Estimated by a model fitted to DFT

According to estimated r2SCAN+rVV10, Fm-3m Co(111) on F-43m TiPtGe(110) (remark: this method failed a lab check: work of separation) has a work of separation of 4 J/m².

At the estimated r2SCAN+rVV10 level, P4/nmm ZrS(001) on P-6m2 TaN(10-11) shows a work of separation of 2.2 J/m².

According to estimated r2SCAN+rVV10, β-WP2(010) with a trigonal TiSe2(0001) overlayer has a work of separation of 0.3 J/m².

According to estimated r2SCAN+rVV10, tetragonal SrTiN2(001) with a trigonal ZrSe2(0001) overlayer has a work of separation of 0.7 J/m².

At the estimated r2SCAN+rVV10 level, monoclinic ScAl3N4(010) [wurtzite (11-20)] with a chalcopyrite MgGeP2(100) overlayer shows a work of separation of 1.6 J/m².

At the estimated r2SCAN+rVV10 level, rhombohedral BaSiF6(11-20) with a WC-type MoP(10-10) overlayer (remark: this method failed a lab check: work of separation) shows a work of separation of 0.3 J/m².

According to estimated r2SCAN+rVV10, rock-salt NdSb(100) with a β-Mn-type Mo3Al2C(100) overlayer has a work of separation of 2.1 J/m².

According to estimated r2SCAN+rVV10, monoclinic Sc2Si2O7(110) with a trigonal ZrSe2(0001) overlayer has a work of separation of 0.3 J/m².

At the estimated r2SCAN+rVV10 level, rhombohedral Y2C(0001) with an orthorhombic FeAl3Si2(100) overlayer shows a work of separation of 2.4 J/m².

At the estimated r2SCAN+rVV10 level, the AgMg(110)–Ti-terminated Ti2AlN(0001) interface (remark: this method has passed no lab check, and failed one on pairs that react) shows a work of separation of 3.3 J/m².

According to estimated r2SCAN+rVV10, cubic BaF2(110) with a cubic PtSn2(110) overlayer (remark: this method failed a lab check: work of separation) has a work of separation of 0.6 J/m².

At the estimated r2SCAN+rVV10 level, cubic CoAl(110) with a rhombohedral LaCuO3(11-20) overlayer shows a work of separation of 3.8 J/m².

At the estimated r2SCAN+rVV10 level, cubic TiNiSn(110) with a zircon-type HfSiO4(100) overlayer shows a work of separation of 1.7 J/m².

According to estimated r2SCAN+rVV10, rock-salt LiI(100) with a tetragonal WB(112) overlayer (remark: this method failed a lab check: work of separation) has a work of separation of 0.7 J/m².

According to estimated r2SCAN+rVV10, cubic NiMnSb(110) with a hexagonal Ti2InN(0001) overlayer has a work of separation of 3.7 J/m².

At the estimated r2SCAN+rVV10 level, the Ca(001)–baddeleyite-structured ZrO2(001) interface (remark: this method failed a lab check: a work of adhesion's change between two substrates) shows a work of separation of 1.7 J/m².